| formula | symmetry | case | functional | remark | result |
|---|---|---|---|---|---|
| SrZrBi4O9 | Pbam, no. 55 | - | ML-r2SCAN | - | average linear thermal expansion coefficient at 300 K 9.3 ppm/K |
| Sn5TeSe4 | I4 | - | ML-r2SCAN | - | hole eff. mass 0.147 m_0 |
| TaPd4IrAu4 | Cmmm, no. 65 | - | ML-r2SCAN | - | incompressibility 189 GPa |
| HgZn4Se5 | I-4 | - | ML-r2SCAN+rVV10 | - | shear modulus 25.3 GPa |
| Rb2CaCdRh2F12 | P-1, no. 2 | - | ML-r2SCAN | - | incompressibility 37.3 GPa |
| a-SiO2/a-HfO2 (oxide layer: 75% Th + 25% Ba) | - | - | ML-r2SCAN | a learned potential made the glass; this method failed a lab check; the HfO2 is largely crystalline | threshold voltage shift -0.715 V |
| Bi4S3Se3 | R3m | (11-20) surface | an ML model of the study of adsorption in HSE06+D4 (starting from r2SCAN+rVV10's structures) | - | H adsorption energy (HSE06+D4) 0.38 eV |
| ordered Ga0.75Al0.25 | P63/mmc, no. 194 | (0001) surface | ML-r2SCAN | - | surface energy per unit area 0.50 J/m² |